Output of a DFT surrogate

Task: estimate the ML-DFT (r2SCAN) result for TeGa3 [Fm-3m].
Answer: interband ε2 at 1 eV 44.7

Q: What does ML-r²SCAN+rVV10 give for NaTlB2Br8 [R-3]?
A: The hole eff. mass (ab plane) is 4.5 m₀.

Task: estimate the ML-DFT (r2SCAN) result for LaNiGa [Pnma].
Answer: imaginary part of the dielectric constant at a wavelength of 633 nm 20.7

Task: estimate the ML-r²SCAN shifted to the HSE06 gap result for Tl3PdF6 [P21/c].
Answer: direct absorption onset at α = 10 μm⁻¹ 2.81 eV

Task: estimate the ML-DFT (r2SCAN) result for Sc8SbTe4Se3 [R-3m].
Answer: interband ε2 at 0.5 eV 39.1

Q: What does ML-DFT (r2SCAN) give for hexagonal lanthanum phosphate?
A: The electronic polarizability is 8.4 Å³ per formula unit.

Task: estimate the ML-DFT (r2SCAN) result for La2MgFe2Al [Ibam].
Answer: optical reflectivity R at 550 nm 59.5 %

Q: What does ML-r²SCAN+rVV10 with HSE06 band edges give for Ge on As's site in BaMg2As2 [P-3m1] (in the growth that favours it most) (remark: further charges may be stable)?
A: The formation energy in the 0 charge state with the Fermi level at the valence band maximum is 1.14 eV.

Q: What does ML-DFT (r2SCAN) give for Ba3SiPt2 [P4/mmm]?
A: The elastic modulus c13 is 26 GPa.

Task: estimate the ML-DFT (r2SCAN) result for Ti6MoZn5 [Cmmm].
Answer: universal anisotropy 2.11

Task: estimate the ML-r²SCAN+rVV10 result for GeS4 [P-4] (at 300 K).
Answer: cutoff frequency for 90% of the phonon heat transport 128 cm^-1

Task: estimate the ML-DFT (r2SCAN) result for Y4Zn3Ru3Pt [Pnma].
Answer: E 99 GPa